Neither calculated nor measured, every value below is a machine-learned model's estimate of what the named method would find. Some random noise has been added.

The interfacial segregation energy (energy at the preferred interface site, taking the semiconductor interior as zero) for interstitial hafnium at the boundary between Si (110) and a film of HfGe2 (remark: an idealized interface), according to estimated r2SCAN, is -2.4 eV.
[estimated r2SCAN] The segregation energy (final minus initial energy as the dopant leaves the semiconductor interior for the best interface site) for the tellurium-on-Si substitution at the interface that Si (111) forms with CuAl (remark: an idealized interface) is -1.8 eV.
Our estimated r2SCAN estimate of the interface segregation energy (referenced to the dopant inside the semiconductor, negative if the best interface site attracts it) for an extra tungsten atom between lattice sites at the junction of Ir (fcc) and Si (001) (remark: an idealized interface) is -2.3 eV.
Estimated r2SCAN solute segregation energy (energy with the dopant at its preferred interface site less that with it in the semiconductor) for titanium at an interstitial site at the boundary between SiGe (001) and a film of AuGa (remark: an idealized interface): about -1.8 eV.
Turning to interstitial fluorine at the interface of TiSi2 on Ge (001) (remark: an idealized interface), the estimated r2SCAN bulk-to-interface segregation energy amounts to -1.3 eV.
Note that the estimated r2SCAN dopant segregation energy for a single tellurium atom replacing Si at an interface site in the YSe/Si (001) stack (remark: an idealized interface) is -1.5 eV.
Our estimated r2SCAN estimate of the bulk-to-interface segregation energy for aluminum at an interstitial site at the interface of BaSi on Si (001) (remark: an idealized interface) is -2.05 eV.
The estimated r2SCAN data give the segregation energy for interstitial fluorine at the interface that Si (001) forms with a-Ga2O3 (remark: an idealized interface; a learned potential made the glass) as -2.4 eV.
Q: What is the estimated r2SCAN segregation energy for substitutional aluminum on the Si site at the interface of Ta5Si3 on SiGe (001) (remark: an idealized interface)? A: -0.37 eV.
Estimated best-site segregation energy (interface minus semiconductor interior) for a single beryllium atom replacing Si at the interface of Si (001) with an overlayer of HfSn (remark: an idealized interface) (estimated r2SCAN): about -2.28 eV.
For the Sc_i defect at the boundary between Ge (001) and a film of LaGe (remark: an idealized interface), the interfacial segregation energy at the estimated r2SCAN level of theory is -1.4 eV.
With exchange and correlation described by estimated r2SCAN, the interfacial segregation energy (energy at the preferred interface site, taking the semiconductor interior as zero) for the Hf2Ni (relaxed from COD 1524523)/Si (001) interface with the tantalum interstitial (remark: an idealized interface) is -3.5 eV.
Turning to an extra carbon atom between lattice sites at the boundary between Si (110) and a film of RhSi (remark: an idealized interface), the estimated r2SCAN bulk-to-interface segregation energy amounts to about -2.6 eV.
Within the estimated r2SCAN approximation, the bulk-to-interface segregation energy for the tin-on-Si substitution at the interface that Si (111) forms with Ru (hcp) (remark: an idealized interface) takes the value about -0.52 eV.
